Formula  Space group  Functional  Electronic band gap at the r2SCAN level without SOC [eV]
F5 Ga1 Zn1  C2/c  ML-r2SCAN  5.0
CuC3B3H4Cl  P-1  ML-r2SCAN  2.7
Ba3 La2 O9 W1  P-3m1  ML-r2SCAN  3.1
Bi1 Cl6 Cs1 Na2  R3  ML-r2SCAN  4.4
TlAg(YF4)2  R-3  ML-r2SCAN  3.7
Y2MgO4  Cmce  ML-r2SCAN  3.9
B15 K7 Lu2 O30 Sr1  R32  ML-r2SCAN  4.9
ordered Cs2MgCuI3.5Cl1.5  I4/mmm  ML-r2SCAN  2.3